Estimated by a model fitted to DFT

Calculations on R-3m HgIn(11-20) on P-6m2 MoC(10-10) with ML-estimated r2SCAN+rVV10 yield a work of separation of 1.71 J/m².
Calculations on the L12 ThRh3 (100)/orthorhombic OsP2 (101) interface with ML-estimated r2SCAN+rVV10 (remark: this method failed a lab check: work of separation) yield a work of separation of 4.22 J/m².
With ML-estimated r2SCAN+rVV10, we obtain for the cubic Fe3O4 (111)/cubic Si (111) interface (remark: this method failed a lab check: work of separation) a work of separation of 2.45 J/m².
Calculations on the tetragonal TiGa3 (101)/hexagonal Nb5N6 (10-12) interface with ML-estimated r2SCAN+rVV10 yield a work of separation of 2.87 J/m².
With ML-estimated r2SCAN+rVV10, we obtain for the cubic NiAl (111)/pyrite-type PdAs2 (110) interface a work of separation of 2.5 J/m².
With ML-estimated r2SCAN+rVV10, we obtain for P-6m2 TaN(10-10) on F-43m InAs(110) (remark: this method failed a lab check: work of separation) a work of separation of 0.63 J/m².
Calculations on the cubic Li2Te (111)/rhombohedral Bi2Se3 (0001) interface with ML-estimated r2SCAN+rVV10 yield a work of separation of 0.25 J/m².
Calculations on the hexagonal Cd (0001)/cubic BaMoO3 (111) interface with ML-estimated r2SCAN+rVV10 yield a work of separation of 1.62 J/m².
Calculations on La2SiO5 (100) with a La (111) overlayer with ML-estimated r2SCAN+rVV10 (remark: this method failed a lab check: a work of adhesion's change between two substrates) yield a work of separation of 1.28 J/m².
With ML-estimated r2SCAN+rVV10, we obtain for the rock-salt HoN (100)/orthorhombic Cs2S3 (010) interface a work of separation of 0.4 J/m².
Calculations on the cubic YPt3 (110)/perovskite PrScO3 (001) interface with ML-estimated r2SCAN+rVV10 (remark: this method failed a lab check: work of separation) yield a work of separation of 2.34 J/m².
Calculations on the orthorhombic ScAlN2 (010) [wurtzite (10-10)]/α-BiNbO4 (010) interface with ML-estimated r2SCAN+rVV10 yield a work of separation of 1.73 J/m².
Calculations on Cmcm BaPd(010) on I4/mcm Pt3Ge(211) with ML-estimated r2SCAN+rVV10 yield a work of separation of 2.42 J/m².
With ML-estimated r2SCAN+rVV10, we obtain for P63/mmc InSe(0001) on Pna21 BeSiN2(010) a work of separation of 0.35 J/m².
Calculations on the cubic GaN (100)/tetragonal BaTiO3 (100) interface with ML-estimated r2SCAN+rVV10 yield a work of separation of 2.06 J/m².
With ML-estimated r2SCAN+rVV10, we obtain for the orthorhombic SrNbO3 (010)/orthorhombic In4Se3 (010) interface (remark: this method failed a lab check: work of separation) a work of separation of 0.72 J/m².